Output of a DFT surrogate for materials that may not exist (not simulated directly).

We ran ML-HSE06+SOC on In0.6875Ga0.3125As/In0.8125Al0.1875As on InP(001) (remark: this method failed a lab check) and found that its ΔE_c (In0.8125Al0.1875As relative to In0.6875Ga0.3125As) is 0.2 eV. When the MgSe–In0.375Al0.625Sb heterointerface on a (001) InP substrate is calculated with ML-HSE06+SOC (remark: this method failed a lab check), the ΔE_c (In0.375Al0.625Sb relative to MgSe) is 0.0 eV. When Al0.8125Ga0.1875N/ZnO on In0.125Ga0.875N(0001) is calculated with ML-HSE06+SOC (remark: this method failed a lab check), the ΔE_c (ZnO relative to Al0.8125Ga0.1875N) is -1.3 eV. When the In0.375Ga0.625As0.5P0.5–In0.1875Al0.0625Ga0.75As heterointerface on a (110) InP substrate is calculated with ML-HSE06+SOC (remark: this method failed a lab check), the ΔE_c (In0.1875Al0.0625Ga0.75As relative to In0.375Ga0.625As0.5P0.5) is -0.1 eV. We ran ML-HSE06+SOC on the GaAs–GaAs0.5625P0.4375 heterointerface on a (001) In0.25Ga0.75P substrate (remark: this method failed a lab check) and found that its ΔE_c (GaAs0.5625P0.4375 relative to GaAs) is 0.2 eV. When the In0.0625Ga0.9375P–Hg0.5Zn0.5S heterointerface on a (110) ZnSe substrate is calculated with ML-HSE06+SOC (remark: this method failed a lab check), the ΔE_c (Hg0.5Zn0.5S relative to In0.0625Ga0.9375P) is -0.9 eV. When the In0.625Al0.375As0.875P0.125–InAs0.5Sb0.5 heterointerface on a (110) GaSb substrate is calculated with ML-HSE06+SOC (remark: this method failed a lab check), the ΔE_c (InAs0.5Sb0.5 relative to In0.625Al0.375As0.875P0.125) is 0.0 eV. We ran ML-HSE06+SOC on the ZnS0.5625Te0.4375–In0.625Al0.125Ga0.25P heterointerface on a (001) GaAs0.4375P0.5625 substrate (remark: this method failed a lab check) and found that its ΔE_c (In0.625Al0.125Ga0.25P relative to ZnS0.5625Te0.4375) is -0.3 eV.